A fitted model's guesses for known or invented materials

ML-r2SCAN run on amorphous tantalum aluminum niobium oxide (Al/(Ta+Al+Nb) = 0.34, Nb/(Ta+Al+Nb) = 0.14) (remark: a learned potential made the glass) finished: static relative permittivity = 14.3
ML-r²SCAN+rVV10 run on P6₃/mmc Ta₃AlC₂(0001)/P4₂/mmc PtS(101) interface (remark: this method failed a lab check) finished: interface separation energy = 3.68 J/m2
ML-r2SCAN run on Sc₆RuN₄ (space group I4/mmm), neutral Sc vacancy (VSc), under scandium-rich conditions finished: formation enthalpy = 3.75 eV
ML-r²SCAN+rVV10 run on Fm3̄m Al(111)/Pmc2₁ InGaN₂(010) [wurtzite (10-10)] interface (remark: this method failed a lab check) finished: interface separation energy = 2.27 J/m2
ML-r2SCAN run on Al₂O₃/crystalline Au₃Hf interface (remark: a learned potential made the glass) finished: unrelaxed interfacial separation energy per unit area = 2.09 J/m2
ML-HSE06+SOC run on interface of AlAs₁₋ₓPₓ (x = 0.5625) with GaAs, (001) orientation, at the in-plane lattice constant of AlAs₀.₅₆₂₅P₀.₄₃₇₅ (remark: this method failed a lab check) finished: conduction band step from AlAs₀.₄₃₇₅P₀.₅₆₂₅ to GaAs = 0.26 eV
ML-r²SCAN with hybrid band edges run on Al₀.₆Si₀.₄O₁.₂₄N₀.₃₁/4H-SiC (remark: a learned potential made the glass; this method failed a lab check) finished: conduction band offset (Al₀.₆Si₀.₄O₁.₂₄N₀.₃₁ relative to 4H-SiC) = 1.45 eV
ML-r2SCAN run on Al₂O₃/Lu₃Zr interface (remark: a learned potential made the glass; this method failed a lab check) finished: metal gate effective work function = 3.42 eV
ML-r²SCAN+rVV10 run on Ag₂ZrCl₆ (space group R3̄) finished: ΔH_f = -1.50 eV atom⁻¹
ML-r2SCAN run on Mg₄AgGa₅ (space group Fm3̄m) finished: Drude plasma energy ħΩ_p = 7.94 eV
ML-r²SCAN+rVV10 with HSE06 band edges run on I4/mmm TiGa₃(112) contact to I4̄2m Cu₂ZnSiTe₄(001) (remark: this method failed a lab check) finished: Schottky barrier Φ_n = 0.36 eV
ML-r²SCAN with HSE06's shift run on amorphous As-Te-Se (33 at.% Te and 30 at.% Se, balance As) (remark: a learned potential made the glass; this method failed a lab check) finished: predicted E_Tauc = 0.96 eV